Estimates from a network trained on simulations for known or invented materials

ML-r²SCAN+rVV10 gives two-layer phosphorus (group 64) (remark: this method failed a lab check) a work of separation of 0.37 J/m².
an ML model of a dielectric-dependent hybrid+SOC predicts that the BaSn0.25Ti0.75O3/calcium hafnate interface, strained to LaAl0.25Sc0.75O3 (001) (remark: this method failed a lab check) has an electron barrier from the first layer into the second of 2.8 eV.
ML-DFT-r2SCAN gives LiZn2ReN4 [Pmn21] an electronic permittivity of 6.1.
ML-r²SCAN+rVV10 gives Ga2InScSe2 [Pnnm] (remark: without LO-TO splitting) a highest zone-center phonon frequency of 274 cm⁻¹.
ML-HSE06 on a learned potential's paths gives oxygen vacancy hopping in ordered Hf0.25Zr0.75O2 [R3] (ion charge: 2, path: the easiest) a migration barrier of 0.6 eV.
ML-DFT-PBEsol predicts that Al5Ag4La2 [Fmmm] has an estimated band gap of 0.0 eV.
ML-DFT-HSE06 gives Mn28H46Li2N4 [P-1] an estimated band gap of 2.1 eV.
ML-DFT-r2SCAN predicts that the (100) surface plane of VGeSi [Cmcm] has a surface energy of 1.7 J/m².
ML-DFT-r2SCAN predicts that AuMo on amorphous silica (remark: a learned potential made the glass; this method failed a lab check) has an effective work function of 4.4 eV.
ML-DFT-r2SCAN gives neutral V_Ir in IrNi2Mn [I-4m2] (Ir-rich) a formation energy of 2.0 eV.
ML-DFT-r2SCAN gives the (103) surface plane of Sr2OS [I-42d] a surface energy of 0.7 J/m².
ML-DFT-r2SCAN predicts that the (010) surface of ZnCd2S3 [Imm2] has an ionization potential of 6.3 eV.